Rough figures, taken from calculations and perturbed at random

| formula | system | theory | remark | ε(-3/-4) above the valence band maximum [eV] |
|---|---|---|---|---|
| baddeleyite-type HfO2 | C on O's site next to W on Hf's site | approximate HSE06 | some electrons of C_O–W_Hf(-4) may be the host's own; C_O–W_Hf can rearrange into a lower defect | 5.71 |